Every entry in this file is a machine-learned estimate of what the listed functional would return, not a calculated or measured result. Some random noise has been added.

Going by estimated DFT-r2SCAN, the relaxed separation work (lower of the values for leaving the impurity on the film or on the substrate) for Ir(111) bonded to O-terminated PtCoO2(0001) with 8.3 atoms of Cl per square nanometre in between (remark: not checked against measurements) should be 0.1 J/m².
Turning to an interface holding 0.80 ML of N between Au(001) and Pd2Si(11-21) (remark: not checked against measurements), the estimated DFT-r2SCAN work of separation after relaxation amounts to 0.1 J/m².
What does estimated DFT-r2SCAN give for the impurity-modified work of separation of a layer of Ag(111) on a substrate of MoO2(-101) with H impurities at 1.3e15 cm⁻² sandwiched between them (remark: not checked against measurements)? 0.02 J/m².
Note on an interface holding F at 2.8 atoms per nm² between Pt(111) and baddeleyite-type HfO2(001) (remark: not checked against measurements): film-substrate work of separation (including relaxation, with the impurity remaining on the surface where it is more stable) with estimated DFT-r2SCAN is about 1.0 J/m².
For a system consisting of Mg(0001) deposited over O at 9.3 atoms per nm² on MgO(001) (remark: not checked against measurements), the estimated DFT-r2SCAN relaxed film-substrate work of separation is 1.9 J/m².
System: the In(101)/RhSi(110) stack with B at a coverage of 1.00 ML between the layers (remark: not checked against measurements); functional: estimated DFT-r2SCAN; work of adhesion (energy per area to part the interface into relaxed surfaces, leaving the impurity where the energy is lower): about 1.05 J/m².
Estimated DFT-r2SCAN predicts the work of separation for the interface between Ca(001) and ScB2(10-11) containing 0.38 ML of O (remark: not checked against measurements) to be about 1.8 J/m².
